Surrogate-model predictions

estimated r2SCAN predicts that Mo_In with a neighbouring V_In carrying total charge -2 in InP (zinc-blende) has a rate-limiting migration barrier of 2.04 eV. estimated r2SCAN predicts that the -1 state of H on the C site paired with a C vacancy in SiC (F-43m) (3C) has a migration energy of 3.16 eV. ML-predicted r2SCAN predicts that interstitial Mo atoms in charge state +1 in ZrO2 (P21/c) (monoclinic) has a rate-limiting migration barrier of 2.75 eV. ML-HSE06 gives interstitial Ta diffusion in In2O3 (Ia-3) (bixbyite, charge +2) a rate-limiting migration barrier of 1.86 eV.